single-layer ZrNCl in contact with Os(10-10) / ML-r²SCAN+rVV10 with HSE06 band edges (remark: this method failed a lab check) / barrier height ΦBn 0.2 eV
SrPaTaO6 [P312], (11-22) slab, from the bulk band edges / ML-HSE06 / IP 8.0 eV